Estimates, from a fitted model

For each compound: ML-estimated thermal conductivity [W m⁻¹ K⁻¹]; ML-estimated formation enthalpy [eV/atom]; ML-estimated bulk modulus [GPa]; ML-estimated shear modulus [GPa]; ML-estimated Vickers hardness H_V [GPa]
Ni2Sb2Sr is 22 -0.58 62 27 3.07
B0.85N0.15 is 67 -0.40 220 210 37.2
CdS0.38Te0.62 is 2.3 -0.60 50 16 0.92
CdGdKTe3 is 0.8 -1.2 22 13 1.18
Ca21Mn4As18 is 2.3 -1.2 52 32 3.58
Gd0.7Sc1.3S3 is 1.7 -2.2 80 40 3.44
Ga5P3Se3 is 4.5 -0.69 55 31 5.3
Cs2I3Rb is 0.79 -1.8 12 6.6 0.165
CsMgS3Sm is 1.1 -2.0 32 18 2.35
Ba2Ir2Se7 is 1.1 -1.0 40 18 2.21
Cu3Sb0.81Ge0.19Se4 (I-42m) is 2.3 -0.22 63 23 1.98
Bi2V2Yb is 3.0 -0.33 53 27 2.28
Cl2Ge2O3 is 2.9 -1.6 18 12 2.56
Zr0.28Ti0.72CoSb is 14 -0.70 130 78 7.6
CoSbMo is 7.1 -0.11 160 67 7.2
ScSbTe2 is 13 -0.9 41 20 1.43